Task: estimate the ML-r²SCAN result for the (11-23) surface of EuNpO4 (R-3m).
Answer: VBM depth below vacuum 5.34 eV

Q: What does ML-r²SCAN give for Fe2IrPt4Rh2 intermetallic (P-3m1, no. 164)?
A: The ΔE_f is -0.14 eV atom⁻¹.

Q: What does ML-r²SCAN give for SrY3GaS3 (Pm-3m)?
A: The ΔE_f is -1.91 eV atom⁻¹.

Task: estimate the ML-r2SCAN+rVV10 with HSE06 band edges result for eulytite-type Bi4Ge3O12(100) deposited on cubic BaTe(100).
Answer: valence band offset ΔE_v (positive if lower in BaTe) -2.20 eV

Q: What does ML-r2SCAN+rVV10 with HSE06 band edges give for hexagonal LiPd(0001) deposited on monoclinic Ag2SiS3(001) (remark: this method failed a lab check)?
A: The electron barrier height is 0.49 eV.

Task: estimate the ML-r²SCAN result for the (100) face of sodium rhenium oxide (NaReO4) (P-1, no. 2) (from the bulk band edges).
Answer: VBM depth below vacuum 7.84 eV

Task: estimate the ML-r²SCAN result for C2 N4 Zr1 (Pbcn, no. 60).
Answer: ΔE_f -0.58 eV atom⁻¹

Q: What does ML-r2SCAN with HSE06's shift give for 49.6Y2O3-15.7Sc2O3-21.5CaO-13.2ZrO2 glass (mol%) (remark: a learned potential made the glass; this method failed a lab check)?
A: The predicted Tauc gap energy E_T is 5.28 eV.

Task: estimate the ML model of a dielectric-dependent hybrid + spin-orbit coupling result for the CaHfO3/BiY0.5Al0.5O3 interface on a (001) SrTiO3 substrate (remark: this method failed a lab check).
Answer: valence band offset ΔE_v (positive if lower in BiAl0.5Y0.5O3) -0.91 eV

Task: estimate the ML-HSE06 with spin-orbit coupling result for Ga5 Sb3 Sn1 Te1 (P1, no. 1).
Answer: predicted electronic band gap 0.61 eV

Q: What does ML-r2SCAN+rVV10 give for amorphous La66Nb34 oxide (remark: a learned potential made the glass)?
A: The E-modulus is 79 GPa.

Task: estimate the ML-HSE06 result for the (110) face of zinc scandium oxide (ZnSc4O7) (C2/c, no. 15) (from the bulk band edges).
Answer: VBM depth below vacuum 6.74 eV

Q: What does ML-r²SCAN give for gallium zirconium sulfide (GaZr4S8) (F-43m, no. 216)?
A: The elastic shear modulus is 31.4 GPa.

Q: What does ML-r²SCAN give for Li8MgNi intermetallic (R-3m, no. 166)?
A: The predicted electronic band gap is 0.00 eV.

Q: What does ML-r²SCAN give for the (001) face of ZrIrPdGa intermetallic (I-4m2, no. 119)?
A: The WF is 4.38 eV.

Q: What does an ML model of a learned potential give for Ga45Se55 glass?
A: The density (d) is 4.50 g/cm^3.